# Values estimated by a neural network for real and hypothetical materials (not calculations)

According to ML-r2SCAN with HSE06's shift, amorphous Hf52Mo30Sc18 oxide (remark: a learned potential made the glass; this method failed a lab check) has a predicted Tauc gap of 3.99 eV.

According to ML-r2SCAN with HSE06's shift, amorphous GeSbTe (atomic ratio Ge:Sb:Te = 32:26:42) (remark: a learned potential made the glass; this method failed a lab check) has a predicted Tauc gap of 0.36 eV.

At the ML-r2SCAN with HSE06's shift level, amorphous Si–Al–O–N (37.3 at.% Si, 5.6 at.% Al, 5.7 at.% O and 51.4 at.% N) (remark: a learned potential made the glass; this method failed a lab check) shows a predicted Tauc gap of 4.66 eV.

At the ML-r2SCAN with HSE06's shift level, amorphous Ti–Hf–O (27.7 at.% Ti, 5.7 at.% Hf and 66.7 at.% O) (remark: a learned potential made the glass; this method failed a lab check) shows a predicted Tauc gap of 4.05 eV.

At the ML-r2SCAN with HSE06's shift level, amorphous La–Nb–O (21.5 at.% La, 13.2 at.% Nb and 65.3 at.% O) (remark: a learned potential made the glass; this method failed a lab check) shows a predicted Tauc gap of 4.70 eV.

At the ML-r2SCAN with HSE06's shift level, amorphous Al83Ba17 oxide (remark: a learned potential made the glass; this method failed a lab check) shows a predicted Tauc gap of 5.62 eV.

According to ML-r2SCAN with HSE06's shift, amorphous SiTe (atomic ratio Si:Te = 21:79) (remark: a learned potential made the glass; this method failed a lab check) has a predicted Tauc gap of 0.88 eV.

At the ML-r2SCAN with HSE06's shift level, amorphous YSiSe (atomic ratio Y:Si:Se = 22:5:73) (remark: a learned potential made the glass; this method failed a lab check) shows a predicted Tauc gap of 1.94 eV.

At the ML-r2SCAN with HSE06's shift level, amorphous Hf–Si–O–N (32.1 at.% Hf, 6.1 at.% Si, 32.1 at.% O and 29.6 at.% N) (remark: a learned potential made the glass; this method failed a lab check) shows a predicted Tauc gap of 3.45 eV.

According to ML-r2SCAN with HSE06's shift, amorphous NbAsTeS (atomic ratio Nb:As:Te:S = 20:22:43:15) (remark: a learned potential made the glass; this method failed a lab check) has a predicted Tauc gap of 1.02 eV.

At the ML-r2SCAN with HSE06's shift level, amorphous Si–Pb–O (30.6 at.% Si, 4.2 at.% Pb and 65.3 at.% O) (remark: a learned potential made the glass; this method failed a lab check) shows a predicted Tauc gap of 5.37 eV.

According to ML-r2SCAN with HSE06's shift, amorphous Al62Zr38 oxide (remark: a learned potential made the glass; this method failed a lab check) has a predicted Tauc gap of 5.45 eV.